Neural-network predictions for real and hypothetical materials (not calculations)

When AlO₅PZn in P2₁/c, #14 is calculated with ML-r²SCAN, the electron Frohlich coupling is 2.32. When CaVO2(PO4) in P21/c is calculated with ML-r²SCAN, the electron Frohlich coupling is 9.6. When BO₄Sb in P2/c, #13 is calculated with ML-r²SCAN, the electron Frohlich coupling is 1.43. We ran ML-r2SCAN+rVV10 and r2SCAN on CoFe₂SSe₂ in Pmmn, #59 and found that its electron Frohlich coupling is 0.47. When Ag3NbTe2S2 in C2 is calculated with ML-r2SCAN+rVV10 and r2SCAN, the electron Frohlich coupling is 0.343. When As₂MgSi in I4̄2d, #122 is calculated with ML-r²SCAN, the electron Frohlich coupling is 0.231. When Cs₂Mg₆O₁₉Ta₄Ti in C2/c, #15 is calculated with ML-r²SCAN, the electron Frohlich coupling is 6.9. We ran ML-r²SCAN on Al₆O₁₂Te in R3̄, #148 and found that its electron Frohlich coupling is 1.96. We ran ML-r²SCAN on Be3WN4 in I4/mcm and found that its electron Frohlich coupling is 0.87. When LiO₉P₃Pb in P1̄, #2 is calculated with ML-r²SCAN, the electron Frohlich coupling is 5.6. We ran ML-r2SCAN+rVV10 and r2SCAN on Ag₂SiTe₃ in Cmc2₁, #36 and found that its electron Frohlich coupling is 0.137. We ran ML-r²SCAN on MgCaMo2O8 in I-4m2 and found that its electron Frohlich coupling is 4.0. When Ag₂BaGeS₄ in I222, #23 is calculated with ML-r2SCAN+rVV10 and r2SCAN, the electron Frohlich coupling is 1.09. When K2BaCdAs2 in Pmc21 is calculated with ML-r2SCAN+rVV10 and r2SCAN, the electron Frohlich coupling is 0.50. When Cd3In2Se6 in R3 is calculated with ML-r2SCAN+rVV10 and r2SCAN, the electron Frohlich coupling is 0.48. When IrO₉SSr₃Y in P2/m, #10 is calculated with ML-r²SCAN, the electron Frohlich coupling is 3.04.